These calculated values have been blurred a little, so none is exact.

The binding energy (positive if they attract) (between neutral defects) obtained with approximate DFT-HSE06 for a F–S defect pair (FO–SO) in zincite (ZnO) is about -0.31 eV.
Q: What is the approximate HSE06+SOC segregation energy from the bulk for the P-for-Si substitution in layer 1 of wide a-Ti₀.₅₀Si₀.₅₀/Si interface sample 4 (site 6, NN: 4 Ti + 3 Si)? A: -1.03 eV.
Q: What is the approximate r2SCAN+rVV10 with HSE06 band edges hole barrier from the lower sheet into the upper for 1L-SnS/1L-WSi₂N₄ (remark: this method failed a lab check: barrier for holes)? A: -0.31 eV.
The approximate DFT-r2SCAN value of the metastable transition level above valence band (-1/-2) for a Ca–Li defect pair (CaAl–LiAl) in wurtzite AlN (P6₃mc) is about 1.22 eV.
